Estimates for ideal, clean interfaces

Within estimated r2SCAN+rVV10, the orthorhombic CsPbBr₃(010)/Sr₃Sn₂O₇(100) interface is found to have an ideal work of separation of 0.83 J m⁻².

Within estimated r2SCAN+rVV10, the cubic TaN(100)/CaSc₂O₄(100) interface (remark: this method failed a lab check: work of separation) is found to have an ideal work of separation of 1.45 J m⁻².